PbSnxTi1−xO3 (x = 0.5)/KTaxSb1−xO3 (x = 0.5) heterostructure, strained to Ba0.5Ca0.5HfO3 (001) | an ML model of a dielectric-dependent hybrid+SOC (remark: this method failed a lab check) | barrier height for holes going from PbSn0.5Ti0.5O3 to KTa0.5Sb0.5O3 0.98 eV